# Approximate values from a learned model for materials that may not exist

[an ML model of a dielectric-dependent hybrid + SOC] PbHfO3/Ba0.5Pb0.5Hf0.25Sn0.75O3 on a (001) LaSc0.25In0.75O3 substrate (remark: this method failed a lab check): conduction band discontinuity ΔEc (positive if higher in the second layer) = 0.05 eV
[an ML model of a dielectric-dependent hybrid + SOC] CaSn0.5Zr0.5O3/Ag0.5K0.5NbO3 on a (001) BaTiO3 substrate (remark: this method failed a lab check): conduction band discontinuity ΔEc (positive if higher in the second layer) = -2.97 eV
[an ML model of a dielectric-dependent hybrid + SOC] YSc0.5Al0.5O3/SrGeO3 on a (001) KTaO3 substrate (remark: this method failed a lab check): conduction band discontinuity ΔEc (positive if higher in the second layer) = -4.04 eV
[an ML model of a dielectric-dependent hybrid + SOC] β-Ga1.75In0.25O3/β-Ga1.25Al0.75O3 on a (010) β-AlGaO3 substrate (remark: this method failed a lab check): conduction band discontinuity ΔEc (positive if higher in the second layer) = 1.13 eV